Estimated by a model fitted to DFT

When Fm-3m TaN(100) on Pnnm RuAs2(010) is calculated with ML-estimated r2SCAN+rVV10 (remark: this method failed a lab check: work of separation), the work of separation is 2.04 J/m². When CuCl(100) [F-43m] on top of Ag2O(100) [Pn-3m] is calculated with ML-estimated r2SCAN+rVV10, the work of separation is 1.28 J/m². When the Ir(111)/TaN-terminated ε-TaN-type TaN(11−21) interface is calculated with ML-estimated r2SCAN+rVV10 (remark: this method has passed no lab check, and failed one on pairs that react), the work of separation is 3.79 J/m². We ran ML-estimated r2SCAN+rVV10 on PtSi(011) [Pnma] on top of Pt(111) [Fm-3m] and found that its work of separation is 3.59 J/m². When Mo2C(111) [Pbcn] on top of TaB2(10-12) [P6/mmm] is calculated with ML-estimated r2SCAN+rVV10, the work of separation is 4.67 J/m². When HfO2(111) [Fm-3m] on top of MgGeAs2(100) [I-42d] is calculated with ML-estimated r2SCAN+rVV10, the work of separation is 0.95 J/m². We ran ML-estimated r2SCAN+rVV10 on La2O3(0001) [P-3m1] on top of CdO(100) [Fm-3m] and found that its work of separation is 1.06 J/m². When NbGa3(001) [I4/mmm] on top of Y2C(10-14) [R-3m] is calculated with ML-estimated r2SCAN+rVV10, the work of separation is 2.3 J/m². When Y(0001) on La2SiO5(−101) (X1 oxyorthosilicate structure) is calculated with ML-estimated r2SCAN+rVV10 (remark: this method failed a lab check: a work of adhesion's change between two substrates), the work of separation is 1.49 J/m². When LaCuOSe(100) [P4/nmm] on top of Li3TaO4(001) [C2/c] is calculated with ML-estimated r2SCAN+rVV10, the work of separation is 0.8 J/m². We ran ML-estimated r2SCAN+rVV10 on the Mg(0001)/PtSi(111) interface (remark: this method has passed no lab check, and failed one on pairs that react) and found that its work of separation is 2.17 J/m². When MgPd(110) [Pm-3m] on top of AlTaO4(001) [Pbcn] is calculated with ML-estimated r2SCAN+rVV10 (remark: this method failed a lab check: work of separation), the work of separation is 1.24 J/m².